## ZnxCd1−xSe (x = 0.375)/Al0.8125Ga0.1875As0.1875Sb0.8125 heterojunction, (001) orientation, at the in-plane lattice constant of InP
ML-HSE06 with spin–orbit coupling results
estimated first layer's gap: 1.6 eV

## AlAs1−xPx (x = 0.0625)/AlxGa1−xAs (x = 0.9375) heterojunction, (001) orientation, at the in-plane lattice constant of InP
ML-HSE06 with spin–orbit coupling results
estimated first layer's gap: 1.6 eV